These calculated values have been blurred a little, so none is exact.

In approximate r²SCAN, the E$_{seg}$ (from bulk Si) associated with Te in place of Ge or Si at the interface of Si0.75Ge0.25 on Si(001) (0.84×10¹⁴ per cm²) (remark: the alloy is an ordered stand-in) is about -0.04 eV.
System: the Si$_{0.5}$Ge$_{0.5}$/Ge(001) heterojunction with an interfacial Ge or Si atom replaced by Te (0.78×10¹⁴ per cm²) (remark: the alloy is an ordered stand-in); functional: approximate r²SCAN; interfacial segregation energy relative to bulk Si$_{0.5}$Ge$_{0.5}$: about 0.12 eV.
Applied to interstitial Cl at the Si$_{0.5}$Ge$_{0.5}$/Si(001) interface (1.69×10¹⁴ per cm²) (remark: the alloy is an ordered stand-in), approximate HSE06 gives the interfacial segregation energy relative to bulk Si$_{0.5}$Ge$_{0.5}$ as about -0.01 eV.
For magnesium occupying Ge or Si lattice sites at the interface of Si$_{0.5}$Ge$_{0.5}$ on (111)-oriented silicon (0.65×10¹⁴ per cm²) (remark: the alloy is an ordered stand-in), the interfacial segregation energy relative to bulk Si$_{0.5}$Ge$_{0.5}$ expected from approximate r²SCAN is about 0.03 eV.
In the case of H as an interstitial at the interface of In0.5Ga0.5As on InP(001) (1.43×10¹⁴ per cm²), the interfacial segregation energy relative to bulk InP from approximate HSE06 is about 0.0 eV.
Approximate r²SCAN puts the E$_{seg}$ (from bulk Si) for GaP on Si(001) with Mg incorporated on Si sites at the interface (1.69×10¹⁴ per cm²) at about -1.4 eV.
Checked the approximate HSE06 E$_{seg}$ (from bulk Si) for interstitial Li at the Si$_{0.5}$Ge$_{0.5}$/Si(110) interface (1.19×10¹⁴ per cm²) (remark: the alloy is an ordered stand-in) and got -0.04 eV.
Entry for Na as an interstitial at the interface of Ge on Si(001) (0.84×10¹⁴ per cm²): approximate r²SCAN E$_{seg}$ (from bulk Si) = about -0.36 eV.
The E$_{seg}$ (from bulk Si) for GaP on Si(001) with Zn incorporated on Si sites at the interface (0.84×10¹⁴ per cm²), according to approximate r²SCAN, is -1.28 eV.
Using approximate r²SCAN, we find that the E$_{seg}$ (from bulk Ge) for B in place of Ge or Si at the interface of Ge on Si(001) (0.84×10¹⁴ per cm²) is about 0.1 eV.
We report the approximate r²SCAN interfacial segregation energy relative to bulk GaAs for the Al$_{0.5}$Ga$_{0.5}$As/GaAs(001) heterojunction with an interfacial O_As defect (0.78×10¹⁴ per cm²) as about -1.10 eV.
